Learned estimates of DFT results

MnMgSe<sub>2</sub> (R3m, No. 160)
functional: ML-r2SCAN+rVV10
maximum integrated spin magnetization within an atomic sphere: 4.3 Bohr magnetons

SiH<sub>4</sub>VBr<sub>3</sub> (P6<sub>3</sub>, No. 173)
functional: ML-r2SCAN+U+rVV10
maximum integrated spin magnetization within an atomic sphere: 1.8 Bohr magnetons